Machine-learning estimates:

## orthorhombic ZnCd2Se3 (Imm2), neutral vacancy on the Se sublattice, Se-rich
ML-r2SCAN+rVV10 results
defect formation energy: 2.95 eV

## orthorhombic SnSc2S4 (Pnma)
ML-r2SCAN+rVV10 results
shear modulus: 33.9 GPa

## orthorhombic Pd2Ga (Pnma)
ML-DFT (r2SCAN) results
resistivity at 300 K: 15.7 μΩ cm

## Ir(001) in contact with MgGa2O4(001)
ML-r2SCAN+rVV10 with HSE06 band edges results
electron barrier: 1.98 eV

## monoclinic ZnSn2SiO5 (P21/c)
ML-r2SCAN+rVV10 results
bulk modulus: 38.3 GPa

## orthorhombic CaUMo4S16 (Pmn21)
ML-hybrid DFT (HSE06) results
estimated band gap: 1.43 eV

## hexagonal In3AgSb2Pd11 (P63/mcm)
ML-DFT (r2SCAN) results
shear modulus: 38.0 GPa

## orthorhombic Ca2CuAsTe (Ima2), neutral vacancy on the Cu sublattice, Cu-rich
ML-DFT (r2SCAN) results
defect formation energy: -0.06 eV

## hexagonal RbTi2GeSe6 (P-6c2), (11-22) surface
ML-DFT (r2SCAN) results
work function: 4.78 eV

## BaZr0.5Ti0.5O3/LaAl0.5Sc0.5O3 on La0.5Y0.5ScO3(001)
an ML model of a dielectric-dependent hybrid+SOC results
remark: this method failed a lab check
hole barrier from the first layer into the second: -0.04 eV

## glassy Ge0.15Te0.29Se0.56
ML-DFT (r2SCAN) results
remark: a learned potential made the glass
static dielectric constant: 14.4

## Fm-3m Mg2Ge(110) on Fd-3m Si(100), fit 4
ML-r2SCAN+rVV10 with HSE06 band edges results
valence offset (film less substrate): 0.37 eV

## orthorhombic Ag2InF5 (Immm)
ML-DFT (r2SCAN) results
electronic permittivity: 2.75

## hexagonal Na3YbSi2O7 (P63/m)
ML-DFT (r2SCAN) results
hole mass: 14.8 m_e

## Fe(110) in contact with CaMoO4(001)
ML-r2SCAN+rVV10 results
remark: this method failed a lab check
work of separation: 1.31 J/m²

## trigonal Ag2InAlO4 (P-3m1), Si substituting for Al
ML-r2SCAN with HSE06 band edges results
remark: further charges may be stable
transition level above valence band (+1/0): 1.98 eV

## orthorhombic Na2TlLaF8 (Pmmm)
ML-r2SCAN+rVV10 results
energy of formation: -3.24 eV per atom

## orthorhombic Ba2HgAs2 (Cmc21), (150) surface
ML-r2SCAN+rVV10 results
ionization potential: 3.11 eV

## triclinic La9FeBi3Ru2 (P1)
ML-r2SCAN+rVV10 results
estimated band gap: 0.00 eV

## P6/mmm YSi2(11-20) on P42/mnm GeO2(110)
ML-r2SCAN+rVV10 with HSE06 band edges results
remark: this method failed a lab check
electron barrier: 0.25 eV

## tetragonal LaSF(001) deposited on trigonal AgScSe2(10-14)
ML-r2SCAN+rVV10 results
remark: this method failed a lab check
work of separation: 0.84 J/m²

## monoclinic Rb2MgTl2CdTe3S3 (C2)
ML-r2SCAN+rVV10 results
shear modulus: 9.3 GPa

## TbScO3 (P63cm)
ML-DFT (r2SCAN) results
static permittivity: 15.1

## rhombohedral KLaSe2 (R-3m)
ML-r2SCAN and r2SCAN+rVV10 results
electronic permittivity: 4.90

## amorphous Hf81Si10Co9 oxide
ML-r2SCAN+rVV10 results
remark: a learned potential made the glass
Young's modulus: 137 GPa

## CsPr(CO3)2 (P-1)
ML-DFT (r2SCAN) results
energy of formation: -2.30 eV per atom

## orthorhombic MgDyB4 (Pmm2), (110) surface
ML-DFT (r2SCAN) results
work function: 3.51 eV

## CsInSiO4 (R3), Cs and In on each other's sites, charge: 0
ML-DFT (r2SCAN) results
energy to exchange two nearby atoms: 3.29 eV

## monoclinic Bi2SnO5 (C2/c)
ML-hybrid DFT (HSE06) results
electronic permittivity: 5.25

## tetragonal Li2AlNb2PO10 (I4/m)
ML-DFT (r2SCAN) results
electronic permittivity: 4.00

## cubic LaGa2 (Fd-3m), (111) surface
ML-r2SCAN+rVV10 results
surface energy: 1.17 J/m²

## YIrGa3 (Pm-3m), (111) surface
an ML model of the study of adsorption in HSE06+D4 (starting from r2SCAN's structures) results
adsorption energy of S by HSE06+D4: -2.41 eV